{"compound": "Sm2Ti2O5S2", "space_group": "I4/mmm, No. 139", "system": "vanadium substituting for titanium, growth conditions giving the lowest defect formation energy", "method": "ML-r2SCAN with HSE06 band edges", "remark": "further charges may be stable", "formation energy E_f of the defect with charge -1 for a Fermi level at the top of the valence band [eV]": 1.66}
{"compound": "Tb3CuSnSe7", "space_group": "P6_3, No. 173", "system": "T = 300 K", "method": "ML-r2SCAN", "median lifetime of heat-carrying phonons [ps]": 8.2}
{"compound": "Na4La3Ge3O12Cl", "space_group": "P-43n, No. 218", "system": "T = 300 K", "method": "ML-r2SCAN", "median MFP of heat-carrying phonons [nm]": 23.9}
{"compound": "48.7SiO2–26.5CaO–19TiO2–5.8B2O3 glass (mol%)", "method": "ML-r2SCAN with HSE06's shift", "remark": "a learned potential made the glass; this method failed a lab check", "optical constant n at 633 nm": 1.701}
{"compound": "YGaS3", "space_group": "P63/mmc", "method": "ML-r2SCANh", "predicted minimum direct band gap [eV]": 1.94}
{"compound": "CdGeCr4S8", "space_group": "F-43m, No. 216", "method": "ML-r2SCAN", "elastic tensor component C44 [GPa]": 36.6}
{"compound": "Zr5Mo2Te2", "space_group": "Cmce", "method": "ML-r2SCAN", "volumetric mass density [g/cm³]": 7.64}
{"compound": "Rh2CuB", "space_group": "Cmcm, No. 63", "method": "ML-r2SCAN", "real part of the dielectric constant at a wavelength of 633 nm": -2.7}
{"compound": "Sc2GeAs", "space_group": "R-3m, No. 166", "method": "ML-r2SCAN", "atomisation energy per atom [eV per atom]": 4.81}
{"compound": "glassy Fe76B11Ga6Ti7", "method": "ML-r2SCAN", "remark": "a learned potential made the glass", "mean coordination number ⟨r⟩": 12.3}
{"compound": "PdCuGe", "space_group": "P4/nmm", "method": "ML-r2SCAN", "light transmittance τv of a 10 nm layer [%]": 33.9}
{"compound": "Ca2Pd2Co", "space_group": "C2/c, No. 15", "method": "ML-r2SCAN", "volume [Å3/atom]": 20.3}